Estimates, from a fitted model

Keep in mind that the ML-estimated bulk modulus K of Sn2Se3 (C2/m, #12) is 36 GPa. Keep in mind that the ML-estimated bulk modulus K of GdN4Sm3 is 180 GPa. Keep in mind that the ML-estimated bulk modulus K of YIr2N2C (I4/mmm, #139) is 190 GPa. Keep in mind that the ML-estimated bulk modulus K of Cs4Ag6Se5 is 20 GPa.